Estimates for ideal, clean interfaces

compound & theory & remark & work of separation [J/m²] \\
\hline
body-centered cubic Li(110)/hexagonal Tc(0001) junction & ML-estimated r2SCAN+rVV10 & - & 2.3 \\
cubic CuI(110)/half-Heusler TaRuSb(110) junction & ML-estimated r2SCAN+rVV10 & - & 1.55 \\
hexagonal Pt$_{2}$Si$_{3}$(10-10)/tetragonal CuAl$_{2}$(101) junction & ML-estimated r2SCAN+rVV10 & - & 2.29 \\
Pd(001) on a Nb-ended NbB$_{2}$(0001) (aluminium diboride structure) substrate & ML-estimated r2SCAN+rVV10 & this method has passed no lab check, and failed one on pairs that react & 5.79 \\
CaF2-type NiSi$_{2}$(110)/body-centered cubic Mo(110) junction & ML-estimated r2SCAN+rVV10 & - & 4.38 \\
trigonal Ti$_{3}$O(10-10)/D8m W$_{5}$Si$_{3}$(100) junction & ML-estimated r2SCAN+rVV10 & - & 3.92 \\
hexagonal MgB$_{2}$(10-11)/cubic ScN(100) junction & ML-estimated r2SCAN+rVV10 & this method failed a lab check: work of separation & 1.34 \\
cubic SrHg(110)/tetragonal AgLaOS(001) junction & ML-estimated r2SCAN+rVV10 & this method failed a lab check: work of separation & 1.84 \\
orthorhombic Bi$_{2}$SiO$_{5}$(100)/cubic pyrochlore Ca$_{2}$Ta$_{2}$O$_{7}$(100) junction & ML-estimated r2SCAN+rVV10 & - & 2.17 \\
monoclinic InNbO$_{4}$(110)/β-TeO$_{3}$(01-12) junction & ML-estimated r2SCAN+rVV10 & - & 1.58 \\
cubic Mo$_{3}$Ga(110)/monoclinic ZrTe$_{3}$(001) junction & ML-estimated r2SCAN+rVV10 & - & 2.41 \\
Pm-3m ThRh3(111) on Fm-3m PaN(111) & ML-estimated r2SCAN+rVV10 & - & 4.66 \\
Pmmn Cu3Al(021) on P6/mmm YB2(10-10) & ML-estimated r2SCAN+rVV10 & - & 3.49 \\
I4/mcm Zr2Ni(110) on Pm-3m AuZn(110) & ML-estimated r2SCAN+rVV10 & - & 3.41 \\
tetragonal Hf$_{2}$Ge(211)/D8m V$_{5}$Si$_{3}$(100) junction & ML-estimated r2SCAN+rVV10 & - & 3.98 \\
tetragonal ZrAl$_{3}$(101)/rhombohedral KErS$_{2}$(10-14) junction & ML-estimated r2SCAN+rVV10 & this method failed a lab check: work of separation & 1.02 \\